Rough figures, taken from calculations and perturbed at random

At the approximate r2SCAN level, silicon diffusing interstitially in anatase TiO$_2$ (q = +4) shows a migration barrier (in all three dimensions) of 1.24 eV. At the approximate HSE06 level, sodium diffusing interstitially in monoclinic HfO$_2$ (q = +1) shows a migration barrier (within the (-1 0 2) plane) of 2.92 eV. According to approximate r2SCAN, Ge migration by the vacancy mechanism in Sc2O3 (space group Ia-3) (bixbyite, on Sc's site, paired with a vacancy of Sc, charge -2) has a migration barrier (in all three dimensions) of 2.05 eV. According to approximate r2SCAN, indium diffusing interstitially in zinc-blende ZnS (q = +1) has a migration barrier (in all three dimensions) of 0.07 eV.